Calculated results with some random noise added

Aluminum interstitial migration in hafnium zirconium oxide (HfZrO$_{4}$) in Pc, No. 7 (ordered ferroelectric, 3+ charge state) was studied in approximate r2SCAN meta-GGA, where its migration barrier (along [1 0 0]) equals 1.9 eV.
Vacancy-mediated tantalum diffusion on the tungsten sublattice in W in Im$\bar{3}$m, No. 229 (bcc) was studied in approximate r2SCAN meta-GGA, where its migration barrier (in all three dimensions) equals 1.64 eV.